Estimated by a model fitted to DFT

Ag2GeO3 (010) with an InBO3 (10-11) overlayer by estimated r2SCAN+rVV10 => separation work 1.3 J/m2
Ag (100) with a Zr (10-11) overlayer by estimated r2SCAN+rVV10 => separation work 2.8 J/m2
PbTe (110) with a CuS (0001) overlayer by estimated r2SCAN+rVV10 (remark: this method failed a lab check: work of separation) => separation work 0.8 J/m2
Pm-3m PrHg(111) on P4/nmm ThOS(001) by estimated r2SCAN+rVV10 (remark: this method failed a lab check: work of separation) => separation work 1.1 J/m2
Au(001) on N-ended Ti3AlN(001) (antiperovskite structure) by estimated r2SCAN+rVV10 (remark: this method has passed no lab check, and failed one on pairs that react) => ideal work of separation (W_sep) 2.7 J/m2
P63/mmc Co(10-10) on R-3c CaCO3(10-14) by estimated r2SCAN+rVV10 (remark: this method failed a lab check: work of separation) => separation work 1.2 J/m2
C (001) (diamond type) with a Bi (0001) overlayer by estimated r2SCAN+rVV10 (remark: this method failed its lab check) => ideal work of separation (W_sep) 0.7 J/m2
CoCr2O4 (100) with a KTaO3 (110) overlayer by estimated r2SCAN+rVV10 => separation work 2.3 J/m2